# A fitted model's guesses for possibly hypothetical materials (not first-principles results)

Crystal	Symmetry	Functional	Remark	Highest Γ-point phonon frequency [cm-1]
Y8Mg8Fe3Si8NiO40	P-1	ML-r2SCAN+U	without LO-TO splitting	974
C7H9AuN4S2	No. 4	ML-r²SCAN	without LO-TO splitting	3501
Rb12Cs8O15	No. 147	ML-r2SCAN+rVV10	without LO-TO splitting	714
Fe6MoSi6	No. 191	ML-r²SCAN	without LO-TO splitting	463
Ca2SO3F2	No. 62	ML-r²SCAN	without LO-TO splitting	1032
HfVCo2O7	P-1	ML-r2SCAN+U	without LO-TO splitting	859
Bi2Cr4S2O21	No. 2	ML-r²SCAN	without LO-TO splitting	1214
InPtSr2O6	No. 14	ML-r²SCAN	without LO-TO splitting	709